ML-r2SCAN predicts that Ca$_{2}$InLaSe$_{5}$ (P2/m) has an E$_{g}$ (r2SCAN, no SOC) of 1.37 eV.

ML-r²SCAN+rVV10 predicts that Bi$_{2}$GaIn$_{5}$ (Pbam) has an average volume per atom of 26.7 Å³ per atom.

ML-r²SCAN+rVV10 gives the interface between AgMg(110) and SnO2-ended BaSnO$_{3}$(001) (remark: this method failed a lab check) an adhesion energy W$_{ad}$ (capped at twice the metal's surface energy) of 1.74 J m⁻².

ML-r2SCAN predicts that Cs$_{2}$H$_{8}$Mg$_{3}$ (C2/m) has an elastic tensor component C$_{12}$ of 12 GPa.

ML-r2SCAN gives Au$_{2}$Ca$_{5}$O$_{8}$ (I4/mmm) (at 300 kelvin) a median lifetime of heat-carrying phonons of 6.0 ps.

ML-r²SCAN + SOC predicts that AsIrSe (C2/c) has a magnitude of the valence-band spin splitting of 0.00 meV.

ML-r2SCAN gives NaO$_{4}$ScZn$_{2}$ (R$\bar{3}$m) a cohesion energy of 4.74 eV atom⁻¹.

ML-r²SCAN shifted to the HSE06 gap gives Cr$_{2}$NaO$_{8}$Sc (Pmn2$_{1}$) a n(589 nm) of 2.14.

ML-r²SCAN+rVV10 predicts that the (110) surface of Co3TaS4 (P-43m) has an estimated electronic band gap of the surface of 0.60 eV.

ML-r2SCAN gives SrZnGaAl2 (I4mm) a T$_{Debye}$ of 402 K.

ML-r²SCAN+rVV10 shifted to the HSE06 gap predicts that NaK2ScCl6 (R3, No. 146) has a n$_{⊥c}$ (λ = 589 nm) of 1.68.

ML-r²SCAN+rVV10 shifted to the HSE06 gap gives B$_{2}$H$_{6}$Sr (R3m) a long-wavelength refractive index of 1.72.

ML-r2SCAN predicts that Nb5Al3 (Im-3m) has a minimum reflectance of the dip of 51.9 %.

ML-r²SCAN+rVV10 with HSE06 band edges predicts that a rhombohedral Sb$_{2}$Te$_{3}$(0001)/2H-AgAlO$_{2}$(11$\bar{2}$0) junction has a conduction band offset (Sb$_{2}$Te$_{3}$ relative to AgAlO$_{2}$) of -1.72 eV.

ML-r2SCAN predicts that AlRu$_{2}$Sc (Fm$\bar{3}$m) has an elastic tensor component C$_{11}$ of 261 GPa.

ML-r2SCAN gives C$_{2}$Ga$_{2}$IrZn$_{3}$ (Pm) an interband ε$_{2}$ at 1.25 eV of 13.8.

ML-r2SCAN gives PdSc$_{4}$Zn$_{3}$ (P4/mmm) an imaginary dielectric function ε$_{2}$(633 nm) of 13.6.

ML-HSE06 predicts that Tl2CoO2 (P21/c) has a sub-bandgap reflectance of 0.196.

ML-r²SCAN+rVV10 predicts that the interface between Cu(111) and ZnWO$_{4}$(010) (remark: this method failed a lab check) has a contact angle θ of 123 degrees.

ML-r2SCAN gives a neutral O vacancy in Dy2Ba2O3S2 (I4/mmm) (O-rich) a defect formation energy (no ionic relaxation) of 6.9 eV.

ML-r²SCAN+rVV10 shifted to the HSE06 gap gives C$_{9}$H$_{25}$IN$_{3}$NaO (C2/m) a n(589 nm) of 1.65.

ML-HSE06 predicts that Cs$_{2}$F$_{6}$NaTi (Immm) has an estimated minimum direct energy gap of 3.47 eV.

ML-r²SCAN and r²SCAN+rVV10 gives AgFH$_{3}$N (P2$_{1}$/m) a maximum polar LO phonon wavenumber of 3484 cm⁻¹.

ML-r2SCAN gives Al$_{4}$Cu (Im$\bar{3}$m) a reflectivity (633 nm) of 77.8 %.

ML-r²SCAN+rVV10 gives C$_{14}$H$_{18}$Br$_{4}$GeN$_{2}$ (C2/m) a tensile modulus of 15.1 GPa.

ML-r²SCAN shifted to the HSE06 gap + SOC predicts that Cs4La3SmHgTe9 (P-1) has a birefringence Δn at 589 nm of 0.42.

ML-r2SCAN gives As$_{4}$Ba$_{3}$Cu$_{10}$P$_{2}$ (I4/mmm) an elastic tensor component C$_{33}$ of 101 GPa.

ML-r2SCAN gives Au$_{2}$Ga$_{4}$IrY (R$\bar{3}$m) an ω$_{p}$,min of 2.99 eV.

ML-r2SCAN gives Al$_{3}$CoSn$_{2}$Y$_{3}$ (P$\bar{6}$2m) a shear sound velocity of 3.28 km s⁻¹.

ML-r²SCAN+rVV10 shifted to the HSE06 gap predicts that C$_{8}$H$_{5}$BrN$_{2}$S (P$\bar{1}$) has a long-wavelength refractive index of 1.94.

ML-r²SCAN+rVV10 gives SrCaMnTe3 (P21) a valence band DOS mass of 2.14 m0.

ML-r2SCAN gives ScTiMn2Al5Rh5 (P-62m) a μ$_{0M}$ of 0.047 T.